A machine-learned model estimated all of the following values to approximate the stated functional; they are not calculations or measurements. Some random noise has been added.

The ML-estimated HSE06 data give the pair binding energy for a defect pair in silicon with one Pd atom in place of a host Si atom next to the Cu-on-Si substitution (remark: all defects neutral) as 0.8 eV.
Checked the ML-estimated HSE06 defect binding energy (pair and separate parts all uncharged, positive means bound) for the 1NN complex of Fe on the Ge sublattice with the Cd-on-Si substitution in SiGe, ordered as zinc blende (the real alloy is random) and got about -0.1 eV.
The ML-estimated HSE06 prediction for the pairing energy (isolated neutral defects minus neutral pair, positive if bound) of the nearest-neighbour pair of N at a site normally held by Si and Sn on the Si sublattice in Si (Fd-3m) is 1.01 eV.
The ML-estimated HSE06 number for the defect binding energy (pair and separate parts all uncharged, positive means bound) of a pair of adjacent defects in SiGe, ordered as zinc blende (the real alloy is random) comprising the Sb-on-Ge substitution and one Zn atom in place of a host Ge atom is 1.7 eV.
At the ML-estimated HSE06 level, the interstitial binding energy (relative to the existing neutral cluster and a distant neutral interstitial, positive if bound) for the defect in Si made by adding an interstitial Cr atom to a vacancy decorated with four As on adjacent substitutional sites is about 1.2 eV.
If you need the neutral-pair binding energy (positive when the pair is more stable than its separate neutral parts) for Zr on the Ge sublattice and the Ag_i defect side by side in SiGe, ML-estimated HSE06 gives 2.4 eV.
